According to an ML model of a dielectric-dependent hybrid + spin-orbit coupling, the interface of Pb0.5Ca0.5SnO3 with LaY0.75Al0.25O3 on PbHf0.75Sn0.25O3(001) (remark: this method failed a lab check) has a conduction band offset ΔE_c (positive if lower in the first layer) of 2.8 eV. At the ML-r2SCAN meta-GGA level, BaHf15O31 (space group P1) shows a static dielectric constant ε_0 of 19.